Output of a DFT surrogate for known or invented materials.

Ni4SnP3 in P21/m, Sn and P on each other's sites, charge: 0
functional: ML-r2SCAN
energy required to interchange two atoms on nearby lattice sites: 0.97 eV